Rough figures, taken from calculations and perturbed at random

approximate HSE06 gives the In–Cu complex (In_Hf–Cuᵢ) in monoclinic HfO₂ (P2₁/c) (remark: the host may rearrange around In_Hf–Cu_i(-2); the host may rearrange around In_Hf–Cu_i(-3); some electrons of In_Hf–Cu_i(-3) may be the host's own; a lower state of In_Hf–Cu_i(-3) may be missing) a transition level above valence band (-2/-3) of 5.26 eV. approximate HSE06 gives B incorporated on the Al sublattice (BAl) in wurtzite AlN a transition level above valence band (+1/0) of 0.72 eV.